Task: estimate the ML-r2SCAN meta-GGA result for C<sub>3</sub>Ta<sub>5</sub>Ti (space group C2/m).
Answer: predicted bandgap 0.00 eV

Q: What does ML-HSE06 hybrid DFT give for a (001) slab of C<sub>9</sub>CuO<sub>18</sub>Zn<sub>2</sub> (space group C2/m) (from the bulk band edges)?
A: The E<sub>vac</sub> − E<sub>VBM</sub> is 8.57 eV.

Q: What does ML-HSE06 hybrid DFT give for Al<sub>2</sub>As<sub>2</sub>Ca<sub>4</sub>Se<sub>3</sub> (space group P-3m1)?
A: The predicted bandgap is 1.26 eV.

Q: What does ML-r2SCAN meta-GGA give for Zr4RhSi (space group P321)?
A: The Drude plasma frequency is 2.23 eV.

Task: estimate the ML-r²SCAN+rVV10 result for glassy Ag<sub>32</sub>Sb<sub>2</sub>Se<sub>66</sub> (remark: a learned potential made the glass).
Answer: Young's modulus 29.9 GPa

Task: estimate the ML-r²SCAN+rVV10 result for amorphous Ge39Ta6As4Te51 (remark: a learned potential made the glass).
Answer: mass density (ρ) 5.64 g/cm^3

Q: What does ML-r2SCAN meta-GGA give for F<sub>7</sub>NbRb<sub>2</sub> (space group P1)?
A: The effective mass of a hole (m*<sub>h</sub>) is 38 m_0.

Q: What does ML-r²SCAN with HSE06 band edges give for interstitial H in CuGa2AsS2 (space group I-4m2) (in the growth that favours it most) (remark: further charges may be stable)?
A: The energy of defect formation with the Fermi level at the gap centre is 1.62 eV.